Estimates for ideal, clean interfaces

| Compound | Method | Remark | Result |
|---|---|---|---|
| Fm-3m Pb(100)/P63mc CdS(11-20) interface | ML-r2SCAN+rVV10 | this method failed a lab check: work of separation | separation work 0.47 J/m² |
| P3121 GeO2(10-11)/P4/mbm RbAlF4(001) interface | ML-r2SCAN+rVV10 | - | separation work 0.19 J/m² |
| Im-3m W(111)/F-43m InSb(111)A interface | ML-r2SCAN+rVV10 | this method failed a lab check: work of separation | separation work 2.87 J/m² |
| P-421c Pd4S(100)/I4/mcm Ta2B(101) interface | ML-r2SCAN+rVV10 | - | separation work 4.95 J/m² |
| O-terminated PtCoO2(01−11) with a Nb(110) overlayer | ML-r2SCAN+rVV10 | this method has passed no lab check, and failed one on pairs that react | ideal work of separation (W_sep) 4.27 J/m² |
| Pmn21 Cu2MgSiSe4(010)/I41/amd TiO2(101) interface | ML-r2SCAN+rVV10 | - | separation work 0.29 J/m² |
| R-3 NaBiO3(0001) on R-3m Ba3P2O8(0001) | ML-r2SCAN+rVV10 | - | separation work 0.93 J/m² |
| Pnma BaCeO3(010)/I-42d MgGeAs2(001) interface | ML-r2SCAN+rVV10 | - | separation work 1.03 J/m² |
| Pm-3m TaIr3(110)/Pm-3m ZrIr3(111) interface | ML-r2SCAN+rVV10 | - | separation work 4.87 J/m² |
| P63/mmc Ti(0001) on R-3m RbLuS2(0001) | ML-r2SCAN+rVV10 | this method failed a lab check: work of separation | separation work 0.33 J/m² |
| P42/nmc Nb4O5(101)/Fddd TiSi2(010) interface | ML-r2SCAN+rVV10 | - | separation work 2.4 J/m² |
| Fm-3m Co2FeAl(111) on Fm-3m Ir(100) | ML-r2SCAN+rVV10 | - | separation work 5.48 J/m² |
| Pm-3m NbO(100)/Fm-3m PmPo(100) interface | ML-r2SCAN+rVV10 | - | separation work 1.91 J/m² |
| Pm-3m TiRe(111)/Fd-3m LaNi2(100) interface | ML-r2SCAN+rVV10 | - | separation work 4.03 J/m² |
| Cmcm Nb2B3(010)/Fm-3m PtIn2(111) interface | ML-r2SCAN+rVV10 | - | separation work 2.61 J/m² |
| P6/mmm YCu5(11-21)/I-42d CuAlS2(101) interface | ML-r2SCAN+rVV10 | this method failed a lab check: work of separation | separation work 1.64 J/m² |